Learned estimates of DFT results for materials that may not exist.

Calculations on O_P in CdSbP in C2 with ML-r2SCAN+rVV10 with HSE06 band edges (remark: further charges may be stable) yield an ε(+1/0) − Ev of 0.7 eV.

With ML-DD-RSH-CAM, we obtain for P_Cd in CdGeP2 in I-42d (remark: further charges may be stable) an ε(+1/0) − Ev of 0.9 eV.

Calculations on Nd_K in KNdS2 in R-3m with ML-hybrid DFT (HSE06) (remark: further charges may be stable; 4f levels left out) yield an ε(+1/0) − Ev of 3.1 eV.

Calculations on S_F in ZrF4 in P2_1/c with ML-r2SCAN with HSE06 band edges (remark: further charges may be stable) yield an ε(+1/0) − Ev of 3.8 eV.

Calculations on Ni_Ca in Ca2Si in Pnma with ML-r2SCAN with HSE06 band edges (remark: further charges may be stable) yield an ε(+1/0) − Ev of 0.1 eV.

Calculations on V_In in In5As4P in P2_1 with ML-hybrid DFT (HSE06) (remark: further charges may be stable) yield an ε(+1/0) − Ev of 0.6 eV.

Calculations on F on O's site in Mg2SiO4 in I-4 with ML-r2SCAN with HSE06 band edges (remark: further charges may be stable) yield an ε(+1/0) − Ev of 5.2 eV.

With ML-hybrid DFT (HSE06), we obtain for Co_In in CaIn2O4 in Fd-3m (remark: further charges may be stable) an ε(+1/0) − Ev of 0.8 eV.